A fitted model's guesses

Hf₅Ga₃/AlN(0001̄) contact by ML-r2SCAN with HSE06 band edges (remark: this method failed a lab check) => electron barrier 2.36 eV
TiZn₂/GaN(0001) contact by ML-r2SCAN with HSE06 band edges (remark: this method failed a lab check) => electron barrier 0.33 eV
Ti₂In₅/Ge(001) contact by ML-r2SCAN with HSE06 band edges (remark: this method failed a lab check) => electron barrier 0.53 eV
Mg₂La/GaAs(001) contact by ML-r2SCAN with HSE06 band edges (remark: this method failed a lab check) => electron barrier 0.28 eV
Au₂Pb/diamond(111) contact by ML-r2SCAN with HSE06 band edges (remark: this method failed a lab check) => electron barrier 3.96 eV
ScB2 on ZnO(000-1) by ML-r2SCAN with HSE06 band edges (remark: this method failed a lab check) => electron barrier -0.11 eV
LaGe/6H-SiC(0001) contact by ML-r2SCAN with HSE06 band edges (remark: this method failed a lab check) => electron barrier 0.77 eV
TiRh₃/ZnS(001) contact by ML-r2SCAN with HSE06 band edges (remark: this method failed a lab check) => electron barrier 1.07 eV
Pt2Ga3 on GaN(10-10) by ML-r2SCAN with HSE06 band edges (remark: this method failed a lab check) => electron barrier 1.17 eV
WIr₃/Si(001) contact, with segregated Se by ML-r2SCAN with HSE06 band edges (remark: this method failed a lab check) => electron barrier 0.46 eV
Zr₃In/ZnTe(110) contact by ML-r2SCAN with HSE06 band edges (remark: this method failed a lab check) => electron barrier 0.90 eV
Ni₂In/ZnO(101̄0) contact by ML-r2SCAN with HSE06 band edges (remark: this method failed a lab check) => electron barrier 0.07 eV
AuZn/c-BN(110) contact by ML-r2SCAN with HSE06 band edges (remark: this method failed a lab check) => electron barrier 2.23 eV
TaAl₃/ZnO(0001) contact by ML-r2SCAN with HSE06 band edges (remark: this method failed a lab check) => electron barrier -0.64 eV
RhTe₂/F-terminated diamond(111) contact by ML-r2SCAN with HSE06 band edges (remark: this method failed a lab check) => electron barrier 1.37 eV
Zr2Ni on Ge(111) by ML-r2SCAN with HSE06 band edges (remark: this method failed a lab check) => electron barrier 0.48 eV
TiSi/SiGe(110) contact by ML-r2SCAN with HSE06 band edges (remark: this method failed a lab check) => electron barrier 0.61 eV
PdSi/AlSb(001) contact by ML-r2SCAN with HSE06 band edges (remark: this method failed a lab check) => electron barrier 0.95 eV
V2C on β-Ga2O3(001) by ML-r2SCAN with HSE06 band edges (remark: this method failed a lab check) => electron barrier 0.07 eV
MoIr₃/3C-SiC(001) contact by ML-r2SCAN with HSE06 band edges (remark: this method failed a lab check) => electron barrier 0.76 eV
VPd3 on Si(111), with segregated Ir by ML-r2SCAN with HSE06 band edges (remark: this method failed a lab check) => electron barrier 0.70 eV
Ni₄B₃/Si(001) contact by ML-r2SCAN with HSE06 band edges (remark: this method failed a lab check) => electron barrier 0.54 eV
AuGa/ZnS(001) contact by ML-r2SCAN with HSE06 band edges (remark: this method failed a lab check) => electron barrier 1.41 eV
InBi/CdTe(001) contact by ML-r2SCAN with HSE06 band edges (remark: this method failed a lab check) => electron barrier 0.36 eV